Estimates, from a fitted model

Likewise, Co2FeSb possesses an ML-estimated enthalpy of formation ΔH_f of -0.12 eV/at..
Re: ML-estimated bulk modulus of HoMn5
It's 84 GPa.
So the ML-estimated volume per atom of YPSeO3 is 15.46 Å³.
# ML-estimated static permittivity of Ir0.4Co0.6O2: 20.7
Meanwhile, the ML-estimated bulk modulus of S0.9Te0.1 is 10 gigapascals.
We note that MnBi0.05Sb0.95Se2Br has an ML-estimated band gap of 2.0 eV.
Answer: the room-temperature ML-estimated band gap of Ca2AlCdGa7As10 is 1.12 eV.
Lu1.078Sc0.022Cd1.45Ge0.45O4 has an ML-estimated effective mass of electrons of 0.375 m0 at room temperature.
Typical value at room temperature, ML-estimated c-axis length of SmMgAgP2 (P-3m1): 0.4362 nm
The ML-estimated volume per atom of Br3F6SeTa, for what it's worth, is 23.0 Å³.
Thanks — so NaNdH2CO5 has an ML-estimated highest optical mode frequency of 358 meV, right?
Sample: Cs4CrSm3Se7. Known ML-estimated band gap: 2.11 eV.